# Learned estimates of DFT results (not first-principles results)

- Pnma Sb2Se3(100) on Fd-3m Si(100), fit 3: ML-r²SCAN+rVV10 with HSE06 band edges valence band step from the substrate to the film -0.26 eV
- P21/m TiS3(001) on R3m MoS2(0001): ML-r²SCAN+rVV10 with HSE06 band edges valence band step from the substrate to the film -0.17 eV
- P-3m1 CaI2(0001) on R-3m RbHoO2(10-14): ML-r²SCAN+rVV10 with HSE06 band edges (remark: 4f levels left out) valence band step from the substrate to the film -1.98 eV
- P42/mnm TiO2(100) on P2/c LuTaO4(010): ML-r²SCAN+rVV10 with HSE06 band edges valence band step from the substrate to the film 0.62 eV
- F-43m CdSe(110) on 6H SiC(0001)B: ML-r²SCAN+rVV10 with HSE06 band edges valence band step from the substrate to the film 0.20 eV
- R-3m Bi2Te3(0001) on P21/c TaON(100): ML-r²SCAN+rVV10 with HSE06 band edges valence band step from the substrate to the film 2.08 eV
- F-43m AlP(110) on P21/m V2O5(001): ML-r²SCAN+rVV10 with HSE06 band edges valence band step from the substrate to the film 1.75 eV
- Fm-3m NaCl(100) on R-3 ZnPtF6(01-12): ML-r²SCAN+rVV10 with HSE06 band edges valence band step from the substrate to the film 1.63 eV
- R-3m RbHoS2(10-14) on P212121 Ag2GeO3(001): ML-r²SCAN+rVV10 with HSE06 band edges (remark: 4f levels left out) valence band step from the substrate to the film 0.16 eV
- I-42d AgAlTe2(110) on I-4m2 KGa3(110): ML-r²SCAN+rVV10 with HSE06 band edges valence band step from the substrate to the film -0.98 eV
- Fm-3m PbF2(111) on Pn-3m Cu2O(111): ML-r²SCAN+rVV10 with HSE06 band edges valence band step from the substrate to the film -2.57 eV
- P-3m1 MgI2(0001) on I-42m Zr3GeO8(101): ML-r²SCAN+rVV10 with HSE06 band edges valence band step from the substrate to the film 0.30 eV
- P63/mmc BN(0001) on I4/mmm Ca4Sb2O(001): ML-r²SCAN+rVV10 with HSE06 band edges valence band step from the substrate to the film -3.31 eV
- F-43m AlAs(110) on P21/c HfO2(111), lattice match 2: ML-r²SCAN+rVV10 with HSE06 band edges valence band step from the substrate to the film 3.19 eV
- C2221 Y3TaO7(110) on Pmc21 AlGaN2(100) [wurtzite (11-20)]: ML-r²SCAN+rVV10 with HSE06 band edges valence band step from the substrate to the film -0.81 eV
- I4/mmm Sr2TiO4(001) on Fddd Ag2SeO4(001): ML-r²SCAN+rVV10 with HSE06 band edges valence band step from the substrate to the film 0.16 eV